According to ML-r2SCAN with HSE06's shift, amorphous Si64Al13Ni13Te10 oxide (remark: a learned potential made the glass; this method failed a lab check) has a predicted Tauc gap energy ET of 4.8 eV.
According to ML-r2SCAN with HSE06's shift, amorphous Ge32Si11In8Te49 (remark: a learned potential made the glass; this method failed a lab check) has a predicted Tauc gap energy ET of 0.5 eV.
According to ML-r2SCAN with HSE06's shift, non-crystalline Sn₀.₈₆Al₀.₀₇Si₀.₀₄Zn₀.₀₃O₁.₉₃₅ (remark: a learned potential made the glass; this method failed a lab check) has a predicted Tauc gap energy ET of 2.3 eV.
At the ML-r2SCAN with HSE06's shift level, non-crystalline Ge₂₂Si₆₄Sn₁₄ (remark: a learned potential made the glass; this method failed a lab check) shows a predicted Tauc gap energy ET of 0.8 eV.
According to ML-r2SCAN with HSE06's shift, amorphous Si81Co19 oxynitride with 40% N (remark: a learned potential made the glass; this method failed a lab check) has a predicted Tauc gap energy ET of 4.1 eV.
According to ML-r2SCAN with HSE06's shift, amorphous Nb92Y8 oxynitride with 50% N (remark: a learned potential made the glass; this method failed a lab check) has a predicted Tauc gap energy ET of 2.9 eV.
At the ML-r2SCAN with HSE06's shift level, non-crystalline Zn₀.₆₈W₀.₂₁Ta₀.₁₁O₁.₅₈₅ (remark: a learned potential made the glass; this method failed a lab check) shows a predicted Tauc gap energy ET of 3.9 eV.
At the ML-r2SCAN with HSE06's shift level, non-crystalline Zr₀.₄₄Ta₀.₄₁Ti₀.₁₅O₂.₂₀₅ (remark: a learned potential made the glass; this method failed a lab check) shows a predicted Tauc gap energy ET of 4.5 eV.
At the ML-r2SCAN with HSE06's shift level, amorphous Ge47As35Se18 (remark: a learned potential made the glass; this method failed a lab check) shows a predicted Tauc gap energy ET of 0.5 eV.
At the ML-r2SCAN with HSE06's shift level, non-crystalline SiCaYOxNy (Si:Ca:Y = 76:13:11, O:N = 53:47) (remark: a learned potential made the glass; this method failed a lab check) shows a predicted Tauc gap energy ET of 4.9 eV.
According to ML-r2SCAN with HSE06's shift, non-crystalline Ta₀.₄Hf₀.₂₁La₀.₂Ge₀.₁₉O₂.₁ (remark: a learned potential made the glass; this method failed a lab check) has a predicted Tauc gap energy ET of 5.0 eV.
According to ML-r2SCAN with HSE06's shift, non-crystalline Ge₄₂S₃₅Te₂₃ (remark: a learned potential made the glass; this method failed a lab check) has a predicted Tauc gap energy ET of 0.8 eV.